CuInSe5Zn3 (P1) by ML-r2SCAN (remark: without LO-TO splitting) → highest Γ-point phonon frequency 229 cm⁻¹